Surrogate-model predictions

Formula; Symmetry; System; Functional; Result
Ge; Fd-3m; interstitial Sb diffusion, diamond-cubic, charge +1; surrogate r2SCAN; kinetic barrier to long-range diffusion 0.9 eV
AlAs; -; I_As-V_As pair, q = -2, zinc-blende; ML-predicted r2SCAN; rate-limiting migration barrier 3.13 eV